Approximate values from a learned model for possibly hypothetical materials (not simulated directly)

crystal  space group  method  resistivity at 300 K [μΩ cm]
fluorite-type PtIn2  -  ML-r²SCAN  6.0
Ti9S  Cmcm  ML-GGA-PBEsol  152
Rh3Tl2O2  R-3m  ML-r²SCAN  70
La3Te2S  P-3m1  ML-PBEsol with spin–orbit coupling  37.9
Ba4Zr4Pd2Rh  Imm2  ML-GGA-PBEsol  117
Li2Yb2InSi2C12  P4/mbm  ML-r²SCAN  31.2
Zr3AuP  P4/nbm  ML-r²SCAN  67
Mn3Fe5  Cmmm  ML-r²SCAN  30.2
Sr4Au5Zn2  P2/m  ML-r²SCAN  29.7
Sc2GeTiOs4  P4/mmm  ML-GGA-PBEsol  9.1
Ti2HoB6  P6/mmm  ML-r²SCAN  8.7
Pt3Cu2Ge4  C2/m  ML-r²SCAN  27.5
TaSiAs  P4/nmm  ML-PBEsol with spin–orbit coupling  42.4
Sr3ZnGa  P21  ML-PBEsol with spin–orbit coupling  121
LaCu3As2  C2/m  ML-r²SCAN  58
ordered FeGa0.5In0.5  Fm-3m  ML-r²SCAN  27.3
AuZr4N3  P63/mmc  ML-r²SCAN  52
ScTa3C3  P2_1/m  ML-r²SCAN  33.5
Co6Pt2Rh5W3C4  Cmcm  ML-PBEsol with spin–orbit coupling  60
Pd8CuAu3  P1  ML-GGA-PBEsol  13.6
Fe13O3  Pm-3m  ML-GGA-PBEsol  40.8
Th3B2C3  P2/m  ML-r²SCAN  47
CaNiGe3  I4mm  ML-PBEsol with spin–orbit coupling  21.2
Li2ThCu2  R-3m  ML-r²SCAN  42.5